ML estimates for possibly hypothetical materials (not calculations).

According to ML-r2SCAN, Zr2TaCu6 in P6/mmm has an interband part of Im ε(ω) at a photon energy of 5 eV of 7.98.
According to ML-r2SCAN, Mn4GaGeC2 in P-6m2 has an interband part of Im ε(ω) at a photon energy of 5 eV of 13.5.
According to ML-r2SCAN, Cr$_{4}$RuPd in #216 has an interband part of Im ε(ω) at a photon energy of 5 eV of 9.7.
According to ML-r2SCAN, Ba$_{3}$Ag$_{2}$Ga$_{4}$ in #12 has an interband part of Im ε(ω) at a photon energy of 5 eV of 4.99.
At the ML-r2SCAN level, Sc$_{4}$RhZn in #15 shows an interband part of Im ε(ω) at a photon energy of 5 eV of 6.74.
At the ML-r2SCAN level, ZrVN in #129 shows an interband part of Im ε(ω) at a photon energy of 5 eV of 8.5.
At the ML-r2SCAN level, Ni$_{2}$CuPd in #123 shows an interband part of Im ε(ω) at a photon energy of 5 eV of 5.32.
At the ML-r2SCAN level, SrZn$_{3}$Sn$_{2}$ in #12 shows an interband part of Im ε(ω) at a photon energy of 5 eV of 4.54.
According to ML-r2SCAN, ZrRhSi4 in Pbam has an interband part of Im ε(ω) at a photon energy of 5 eV of 14.2.
At the ML-r2SCAN+rVV10 level, La$_{8}$Bi$_{4}$AsSe$_{3}$ in #166 shows an interband part of Im ε(ω) at a photon energy of 5 eV of 8.7.
According to ML-r2SCAN, Sm2CdSi2 in P4/mbm has an interband part of Im ε(ω) at a photon energy of 5 eV of 8.15.
At the ML-r2SCAN level, Ni$_{2}$AuZn$_{8}$ in #65 shows an interband part of Im ε(ω) at a photon energy of 5 eV of 5.46.